## Pd6In2Al (space group P42/mnm)
ML-r2SCAN meta-GGA results
magnetization M: 0.000 Bohr magnetons per atom

## Zr$_3$GaB$_4$ (space group Pmmm)
ML-r2SCAN meta-GGA results
ρλ product along the best axis: 15.6 ×10⁻¹⁶ Ω m²

## CsNaU$_2$O$_7$ (space group P2/c)
ML-r²SCAN shifted to the HSE06 gap results
α at 589 nm (direct transitions only): 0.0 per μm

## K$_4$LiNb$_4$TlO$_{14}$ (space group I$\bar{4}$)
ML-HSE06 hybrid DFT results
estimated energy gap including spin-orbit interaction: 3.93 eV

## Rb$_4$EuI$_6$ (space group R$\bar{3}$c)
ML-r²SCAN shifted to the HSE06 gap with spin–orbit coupling results
RI at 589 nm (polarization ⊥ c): 1.75

## Hf$_3$V$_9$Ga$_4$Pd$_4$Pt$_3$ (space group P2)
ML-r2SCAN meta-GGA results
plasma frequency along the direction where it is highest: 2.13 eV

## Cd$_2$Zn$_2$TeS$_3$ (space group C2)
ML-r²SCAN+rVV10 results
energy offset between the first and second valence bands: 0.053 eV

## Ta3Al2Sn2Ge6 (space group P3m1)
ML-r2SCAN meta-GGA results
interband imaginary permittivity ε″ at 1.25 eV: 25.1

## Cu$_2$ZnSnTeSe$_3$ (space group Cm), T/K = 300
ML-r²SCAN+rVV10 results
heat-capacity-weighted anharmonic phonon linewidth as a percentage of frequency: 2.19

## VCu6Ge6BiSb14Te33 (space group Amm2)
ML-r²SCAN+rVV10 results
crystallographic density D$_x$: 6.41 g/cc

## Tb$_2$SnS$_5$ (space group Pnma)
ML-r2SCAN meta-GGA results
specific heat at constant volume at 298 K: 0.309 J/g·K

## orthorhombic SrHfO$_3$(010)/GeO$_2$(001) [I$\bar{4}$2d] interface
ML-r²SCAN+rVV10 results
shortest interfacial contact distance: 1.77 Å